Formula, Method, Remark, Hole barrier from the first layer into the second [eV]
"Hg0.625Cd0.375Se–Hg0.1875Zn0.8125S0.0625Te0.9375 heterointerface, coherently strained to (001)-oriented ZnTe", ML-HSE06 + SOC, this method failed a lab check, -0.40
"In0.0625Al0.9375As0.3125Sb0.6875–In0.625Al0.125Ga0.25As heterointerface, coherently strained to (001)-oriented InP", ML-HSE06 + SOC, this method failed a lab check, 0.30
"Cd0.25Zn0.75O–GaN heterointerface, coherently strained to (0001)-oriented In0.25Al0.75N", ML-HSE06 + SOC, this method failed a lab check, 0.21
"InAs–In0.625Al0.0625Ga0.3125As heterointerface, coherently strained to (001)-oriented In0.9125Al0.0875As", ML-HSE06 + SOC, this method failed a lab check, -0.04